Predictions of a model fitted to DFT:

[ML-r2SCAN+rVV10] ruthenium(0001)/platinum silicide (111) stack (remark: this method failed a lab check): interface separation energy = 3.85 J m⁻²
[ML-r2SCAN+rVV10] thallium(0001)/osmium dioxide (110) stack (remark: this method failed a lab check): interface separation energy = 1.53 J m⁻²
[ML-r2SCAN+rVV10] scandium trialuminide (111)/Sr-terminated strontium hafnate (101) stack (remark: this method failed a lab check): interface separation energy = 1.14 J m⁻²
[ML-r2SCAN+rVV10] cobalt(0001)/zirconium nitride (110) stack (remark: this method failed a lab check): interface separation energy = 3.41 J m⁻²
[ML-r2SCAN+rVV10] Sn(100) on C(111) (diamond structure) (remark: this method failed a lab check): interface separation energy = 0.54 J m⁻²
[ML-r2SCAN+rVV10] osmium(0001)/C-terminated Ti3AlC(111) stack (remark: this method failed a lab check): interface separation energy = 5.47 J m⁻²
[ML-r2SCAN+rVV10] scandium(0001)/titanium nitride (110) stack (remark: this method failed a lab check): interface separation energy = 4.00 J m⁻²
[ML-r2SCAN+rVV10] platinum(111)/TaN-terminated ditantalum nitride (11−21) stack (remark: this method failed a lab check): interface separation energy = 5.05 J m⁻²
[ML-r2SCAN+rVV10] CuZn(110)/iridium oxide (110) stack (remark: this method failed a lab check): interface separation energy = 2.44 J m⁻²
[ML-r2SCAN+rVV10] Sn(100) on Ti2N(101) (anti-rutile structure) (remark: this method failed a lab check): interface separation energy = 2.40 J m⁻²
[ML-r2SCAN+rVV10] iridium(111)/tantalum disilicide (10−11) stack (remark: this method failed a lab check): interface separation energy = 4.60 J m⁻²
[ML-r2SCAN+rVV10] gold(111)/barium fluoride (111) stack (remark: this method failed a lab check): interface separation energy = 0.44 J m⁻²